ZrCu$_{5}$ contact to 3C-SiC(001) by ML-r2SCAN with HSE06 band edges (remark: this method failed a lab check) → n-type SBH 0.43 eV
monoclinic Ca$_{2}$AgGa$_{2}$ (space group C2/m, no. 12) by ML-r2SCAN → heat of formation -0.47 eV/atom
hexagonal SrMnFe$_{2}$Si$_{2}$ (space group P6$_{3}$/mmc, no. 194) by ML-r2SCAN → Drude plasma frequency 3.11 eV
SmPt4Al6(11-22) surface (space group P-6m2) by ML-r2SCAN → surface energy γ 1.55 J/m^2